Output of a DFT surrogate for materials that may not exist (not first-principles results):

With ML-r²SCAN+D4, we obtain for Bi₄OSe₂ (Ccce) a density of states at the Fermi level of 0.10 per eV per atom.